| Formula | Method | Remark | ΔVth [V] |
|---|---|---|---|
| (Ac,In)Ox-inserted amorphous SiO₂/HfO₂ (inserted cations: 50% Ac, 50% In) | ML-r2SCAN | a learned potential made the glass; this method failed a lab check; the HfO2 is largely crystalline | -0.459 |
| amorphous SiO2/HfO2 with an oxide layer of 75% Ta and 25% W | ML-r2SCAN | a learned potential made the glass; this method failed a lab check; the HfO2 is largely crystalline | -0.226 |
| amorphous SiO2/HfO2 with an oxide layer of Ra, at 3.6×10¹⁴ cations/cm² | ML-r2SCAN | a learned potential made the glass; this method failed a lab check; the HfO2 is largely crystalline | -1.120 |
| (Sc,Ge)Ox-inserted amorphous SiO₂/HfO₂ (inserted cations: 75% Sc, 25% Ge) | ML-r2SCAN | a learned potential made the glass; this method failed a lab check; the HfO2 is largely crystalline | -0.119 |
| amorphous SiO2/HfO2 with an oxide layer of 75% Zr and 25% Ga | ML-r2SCAN | a learned potential made the glass; this method failed a lab check; the HfO2 is largely crystalline | -0.048 |
| stack with Ge oxide between amorphous SiO₂ and amorphous HfO₂ at a coverage of 3.6×10¹⁴ cations/cm² | ML-r2SCAN | a learned potential made the glass; this method failed a lab check; the HfO2 is largely crystalline | -0.060 |
| (Sr,Ti)Ox-inserted amorphous SiO₂/HfO₂ (inserted cations: 50% Sr, 50% Ti) | ML-r2SCAN | a learned potential made the glass; this method failed a lab check; the HfO2 is largely crystalline | -0.628 |
| (C,Gd)Ox-inserted amorphous SiO₂/HfO₂ (inserted cations: 50% C, 50% Gd) | ML-r2SCAN | a learned potential made the glass; this method failed a lab check; the HfO2 is largely crystalline | -0.480 |
| amorphous SiO2/HfO2 with an oxide layer of 50% Ge and 50% Yb, at 3.6×10¹⁴ cations/cm² | ML-r2SCAN | a learned potential made the glass; this method failed a lab check; the HfO2 is largely crystalline | -0.124 |
| (Sn,Ca)Ox-inserted amorphous SiO₂/HfO₂ (inserted cations: 75% Sn, 25% Ca) | ML-r2SCAN | a learned potential made the glass; this method failed a lab check; the HfO2 is largely crystalline | -0.253 |
| amorphous SiO2/HfO2 with an oxide layer of 50% Ca and 50% Pr | ML-r2SCAN | a learned potential made the glass; this method failed a lab check; the HfO2 is largely crystalline | -0.777 |
| (Ag,Sr)Ox-inserted amorphous SiO₂/HfO₂ (inserted cations: 50% Ag, 50% Sr) | ML-r2SCAN | a learned potential made the glass; this method failed a lab check; the HfO2 is largely crystalline | -1.169 |
| (Al,Ba)Ox-inserted amorphous SiO₂/HfO₂ (inserted cations: 75% Al, 25% Ba) | ML-r2SCAN | a learned potential made the glass; this method failed a lab check; the HfO2 is largely crystalline | -0.402 |
| (Sc,Y)Ox-inserted amorphous SiO₂/HfO₂ (inserted cations: 75% Sc, 25% Y) | ML-r2SCAN | a learned potential made the glass; this method failed a lab check; the HfO2 is largely crystalline | -0.188 |
| amorphous SiO2/HfO2 with an oxide layer of 50% C and 50% V | ML-r2SCAN | a learned potential made the glass; this method failed a lab check; the HfO2 is largely crystalline | -0.357 |
| (Mo,B)Ox-inserted amorphous SiO₂/HfO₂ (inserted cations: 75% Mo, 25% B) | ML-r2SCAN | a learned potential made the glass; this method failed a lab check; the HfO2 is largely crystalline | -0.229 |